Machine-learning estimates, not calculations

Q: What does ML-HSE06 hybrid DFT give for a Mo_Hf-V_Hf pair in o-hafnium(IV) oxide (Pca2₁)?
A: The complex binding energy (Mo_Hf⁻³ + V_Hf⁻⁴ -> (Mo_Hf–V_Hf)⁻⁷, > 0 is attractive) is -1.37 eV.

Task: estimate the ML-HSE06 hybrid DFT result for a Si_C-Y_Si pair in 4H-carborundum.
Answer: complex binding energy (Si_C⁺¹ + Y_Si⁰ -> (Si_C–Y_Si)⁺¹, > 0 is attractive) 1.28 eV

Task: estimate the ML-predicted HSE06 hybrid DFT result for an As_N-Zn_Si pair in beta-trisilicon tetranitride (remark: shallow levels aren't counted).
Answer: (-1/-2) level's depth below the conduction band minimum 2.61 eV

Q: What does ML-predicted HSE06 hybrid DFT give for a N_O-Cuᵢ pair in low quartz (silicon(IV) oxide)?
A: The complex binding energy (neutral defects, > 0 is attractive) is 4.74 eV.

Task: estimate the ML-HSE06 hybrid DFT result for an As_Ge-Beᵢ pair in diamond-cubic germanium.
Answer: complex binding energy (neutral defects, > 0 is attractive) 0.42 eV

Q: What does ML-HSE06 hybrid DFT give for a Mn_Al-O_N pair in 2H-aluminium nitride?
A: The complex binding energy (neutral defects, > 0 is attractive) is 4.12 eV.

Q: What does ML-estimated r2SCAN meta-GGA give for Sr migration by the interstitial mechanism in WS2 (P63/mmc) (bulk 2H, charge +2)?
A: The migration barrier is 1.51 eV.

Task: estimate the ML-estimated HSE06 hybrid DFT result for boron hopping between interstitial positions in diamond-cubic elemental silicon (Fd3̄m) (q=+3).
Answer: migration barrier 0.91 eV

Task: estimate the ML-predicted HSE06 hybrid DFT result for palladium hopping between interstitial positions in zinc blende cadmium(II) telluride (F4̄3m) (q=+1).
Answer: migration barrier 0.42 eV

Q: What does ML-estimated r2SCAN meta-GGA give for lanthanum hopping between interstitial positions in bixbyite scandium sesquioxide (Ia3̄) (q=+3)?
A: The migration barrier is 2.24 eV.

Task: estimate the estimated HSE06 hybrid DFT result for Nb on Y's site next to S on O's site in cubic Y2O3 (Ia-3).
Answer: complex binding energy (Nb_Y⁺² + S_O⁺² -> (Nb_Y–S_O)⁺⁴, > 0 is attractive) -0.54 eV

Task: estimate the estimated HSE06 hybrid DFT result for a La_W-Ta_W pair in 2H-tungsten(IV) selenide.
Answer: complex binding energy (La_W⁰ + Ta_W⁻¹ -> (La_W–Ta_W)⁻¹, > 0 is attractive) 0.17 eV

Q: What does ML-predicted HSE06 hybrid DFT give for C on As's site next to Hf on Ga's site in CuAu-I ordered InGaAs2 (P-4m2) (an ordered alloy)?
A: The complex binding energy (neutral defects, > 0 is attractive) is 1.15 eV.

Q: What does ML-r2SCAN meta-GGA give for Ti migration by the interstitial mechanism in ZrSiO4 (I41/amd) (zircon-type, charge +1)?
A: The migration barrier is 0.57 eV.

Q: What does ML-predicted HSE06 hybrid DFT give for a C_Zr-La_Zr pair in ordered Hf₀.₅Zr₀.₅O₂ (Pc) (ordered alloy structure) (remark: shallow levels aren't counted)?
A: The (-3/-5) level relative to the valence band maximum is 5.02 eV.

Q: What does ML-estimated HSE06 hybrid DFT give for a Mg_C-Fᵢ pair in carbon (Fd3̄m)?
A: The complex binding energy (Mg_C⁻² + Fᵢ⁻¹ -> (Mg_C–Fᵢ)⁻³, > 0 is attractive) is -1.09 eV.

Task: estimate the ML-estimated HSE06 hybrid DFT result for a Lu_Zn-W_In pair in indium gallium zinc oxide (P2/m) (ordered alloy structure) (remark: shallow levels aren't counted).
Answer: (+3/+2) level relative to the valence band maximum 2.31 eV

Task: estimate the ML-HSE06 hybrid DFT result for a Cl_As-K_Ga pair in zinc blende gallium monoarsenide.
Answer: complex binding energy (Fermi level at the valence band maximum, > 0 is attractive) 1.25 eV

Q: What does ML-HSE06 hybrid DFT give for Ga on Al's site next to P on O's site in alpha-Al2O3 (R-3c) (remark: shallow levels aren't counted)?
A: The (+1/0) level relative to the valence band maximum is 2.68 eV.

Task: estimate the ML-HSE06 hybrid DFT result for Mg on Cu's site next to interstitial Cr in Cu2O (Pn-3m) (remark: shallow levels aren't counted).
Answer: (+2/+1) level relative to the valence band maximum 0.57 eV

Q: What does surrogate HSE06 hybrid DFT give for K on In's site next to interstitial H in zinc-blende InP (F-43m)?
A: The complex binding energy (K_In⁰ + Hᵢ⁺¹ -> (K_In–Hᵢ)⁺¹, > 0 is attractive) is 0.93 eV.

Q: What does ML-estimated HSE06 hybrid DFT give for As on Hf's site next to Mg on Si's site in HfSiO4 (I41/amd) (remark: shallow levels aren't counted)?
A: The (-1/-3) level relative to the valence band maximum is 4.49 eV.

Task: estimate the ML-estimated HSE06 hybrid DFT result for N on O's site next to interstitial Cu in bixbyite In2O3 (Ia-3).
Answer: complex binding energy (N_O⁺² + Cuᵢ⁺² -> (N_O–Cuᵢ)⁺⁴, > 0 is attractive) -0.86 eV

Q: What does ML-predicted HSE06 hybrid DFT give for lutetium hopping between interstitial positions in wurtzite gallium mononitride (P6₃mc) (q=+1)?
A: The migration barrier is 1.76 eV.